Output of a DFT surrogate for materials that may not exist (not simulated directly).

| crystal | symmetry | theory | remark | result |
|---|---|---|---|---|
| BeZn4Te5 | I-4 | ML-r2SCAN | - | ε_∞ (r2SCAN) 7.64 |
| amorphous La0.6Ca0.4O1.3 on Si | - | ML-r2SCAN with hybrid band edges | a learned potential made the glass; this method failed a lab check | band offset CBM(La0.6Ca0.4O1.3) − CBM(Si) 1.49 eV |